Properties predicted by machine learning for known or invented materials (not calculations):

Fd-3m Ca2Nb2O7(110)/P4_2/mnm TiO2(110) by ML-r2SCAN+rVV10 with HSE06 band edges => VBO (Ca2Nb2O7 relative to TiO2) 1.08 eV
F-43m GaP(111)B/F-43m CdTe(111)B, coincidence cell 3 by ML-r2SCAN+rVV10 with HSE06 band edges => VBO (GaP relative to CdTe) 0.16 eV
F-43m AlAs(110) on P42/mnm MgF2(110) by ML-r2SCAN+rVV10 with HSE06 band edges => VBO (AlAs relative to MgF2) 6.29 eV
Fm-3m PbSe(111) on P-3m1 SnS2(0001) by ML-r2SCAN+rVV10 with HSE06 band edges => VBO (PbSe relative to SnS2) 2.16 eV
Fm-3m ZrO2(111) on Fm-3m Rb2O(111) by ML-r2SCAN+rVV10 with HSE06 band edges => VBO (ZrO2 relative to Rb2O) -4.06 eV
Pnma BaCu2Se2(001)/F-43m GaAs(110) by ML-r2SCAN+rVV10 with HSE06 band edges => VBO (BaCu2Se2 relative to GaAs) -0.09 eV
F-43m GaSb(110)/Cc Ga2Se3(010) by ML-r2SCAN+rVV10 with HSE06 band edges => VBO (GaSb relative to Ga2Se3) 1.15 eV
Pnnm OsSb2(010) on Pm-3m BaSnO3(110), fit 4 by ML-r2SCAN+rVV10 with HSE06 band edges => VBO (OsSb2 relative to BaSnO3) 2.24 eV
Fm-3m CaF2(110)/Fm-3m ZrO2(111) by ML-r2SCAN+rVV10 with HSE06 band edges => VBO (CaF2 relative to ZrO2) -2.58 eV
Pnma SrY2O4(101)/F-43m LaP(110) by ML-r2SCAN+rVV10 with HSE06 band edges => VBO (SrY2O4 relative to LaP) -2.68 eV
Pna2_1 MgSiN2(010)/P-3m1 Er2O2Se(0001) by ML-r2SCAN+rVV10 with HSE06 band edges (remark: 4f levels left out) => VBO (MgSiN2 relative to Er2O2Se) -1.16 eV
I4mm BaSrTi2O6(100) [perovskite (110)] on Pna21 ZnSiN2(010) by ML-r2SCAN+rVV10 with HSE06 band edges => VBO (BaSrTi2O6 relative to ZnSiN2) -1.08 eV
Fm-3m KI(110) on R3m InSe(0001), fit 2 by ML-r2SCAN+rVV10 with HSE06 band edges => VBO (KI relative to InSe) -0.48 eV
Pnma LaCrO3(100)/Pnnm RuAs2(001), coincidence cell 3 by ML-r2SCAN+rVV10 with HSE06 band edges => VBO (LaCrO3 relative to RuAs2) -1.97 eV
Fm-3m KCl(100)/C2/c SnNb2O6(100) by ML-r2SCAN+rVV10 with HSE06 band edges => VBO (KCl relative to SnNb2O6) -1.90 eV
Cmcm InI(010)/P-3m1 CaMg2N2(0001) by ML-r2SCAN+rVV10 with HSE06 band edges => VBO (InI relative to CaMg2N2) -0.17 eV